Estimates, from a fitted model

Each compound, then its ML-estimated C44 [GPa]
Ni₂.₅₄Fe₁.₄₆ = 116
Ge₃CH₂N₅ = 37.1
SmCdAsO = 31.5
Sr3LuNbIr2O11 = 48.7
SrLiMoF9 = 17.1
Ta7Ni = 73
Mo₃Nb₇ = 38.9
Cd₂Ge = 26.4